{"compound": "In₃SiHgTe₂P₃", "space_group": "No. 2", "method": "ML-r²SCAN and r²SCAN+rVV10", "static dielectric constant κ": 15.1}